Values estimated by a neural network:

Q: What does ML-r2SCAN+rVV10 give for amorphous In₀.₄₃Nb₀.₂₃Sn₀.₁₈Ge₀.₁₆O₁.₉ (remark: a learned potential made the glass)?
A: The tensile modulus is 99 GPa.

Q: What does ML-r2SCAN+rVV10 give for amorphous Co68Sr22Hf10 oxide (remark: a learned potential made the glass)?
A: The tensile modulus is 81 GPa.

Q: What does ML-r2SCAN+rVV10 give for amorphous aluminum boron oxynitride (B/(Al+B) = 0.25, N/(N+O) = 0.23) (remark: a learned potential made the glass)?
A: The tensile modulus is 154 GPa.

Q: What does ML-r2SCAN+rVV10 give for amorphous Sr₀.₅₁Ta₀.₄₂Mg₀.₀₇O₁.₆₃ (remark: a learned potential made the glass)?
A: The tensile modulus is 68 GPa.

Task: estimate the ML-r2SCAN+rVV10 result for amorphous Ge₀.₇₆Mg₀.₂₄O₁.₇₆ (remark: a learned potential made the glass).
Answer: tensile modulus 70 GPa

Q: What does ML-r2SCAN+rVV10 give for amorphous Si70Hf30 oxide (remark: a learned potential made the glass)?
A: The tensile modulus is 73 GPa.

Q: What does ML-r2SCAN+rVV10 give for amorphous Ga₀.₃₆Zn₀.₃₃W₀.₁₈In₀.₁₃O₁.₆ (remark: a learned potential made the glass)?
A: The tensile modulus is 79 GPa.

Q: What does ML-DFT (r2SCAN) give for Ni₀.₆₁W₀.₁₄B₀.₂₅ glass (remark: a learned potential made the glass; the modulus is about 15% above a fully relaxed glass's)?
A: The tensile modulus is 170 GPa.

Q: What does ML-r2SCAN+rVV10 give for amorphous La₀.₅₉Lu₀.₄₁O₁.₅ (remark: a learned potential made the glass)?
A: The tensile modulus is 88 GPa.

Q: What does ML-r2SCAN+rVV10 give for Bi₀.₇₁Ga₀.₂₉ glass (remark: a learned potential made the glass)?
A: The tensile modulus is 32.1 GPa.

Q: What does ML-r2SCAN+rVV10 give for amorphous Ge₀.₁₄Si₀.₂₅Sb₀.₁₈Se₀.₄₃ (remark: a learned potential made the glass)?
A: The tensile modulus is 25.7 GPa.

Q: What does ML-r2SCAN+rVV10 give for amorphous silicon-nitrogen-hydrogen (10 at.% Si, 49 at.% N and 41 at.% H, ρ = 1.927 g/cm³) (remark: a learned potential made the glass)?
A: The tensile modulus is 78 GPa.